Calculated results with some random noise added

When the Y_{Hf}-La_{Hf} complex in monoclinic HfO2 is calculated with approximate HSE06 (remark: the host may rearrange around La_Hf–Y_Hf(+1); a lower state of La_Hf–Y_Hf(+1) may be missing; the host may rearrange around La_Hf–Y_Hf(0)), the charge-state transition level (+1/0) referenced to the VBM is 0.17 eV. When the Si_{Zr}-Hf_{Zr} complex in monoclinic ZrO2 (P2_1/c, No. 14) is calculated with approximate HSE06, the charge-state transition level (0/−1) referenced to the VBM is 4.64 eV. We ran approximate HSE06 on the Mg_{Hf}-C_{O} complex in monoclinic ordered Hf0.5Zr0.5O2 (Pc, No. 7) (ordered alloy) (remark: the host may rearrange around C_O–Mg_Hf(+4); C_O–Mg_Hf(+4) may not be converged) and found that its charge-state transition level (+4/+2) referenced to the VBM is 2.28 eV. We ran approximate HSE06 on the V_{C}-V_{C} complex in 4H-SiC (P6_3mc, No. 186) and found that its charge-state transition level (+4/+3) referenced to the VBM is 0.73 eV.